ML estimates.

Task: estimate the ML model of the study of adsorption in HSE06 (starting from r2SCAN's structures) result for a (101) slab of GaPt2 [Pnma].
Answer: HSE06-calculated hydrogen adsorption energy ΔE_H -0.61 eV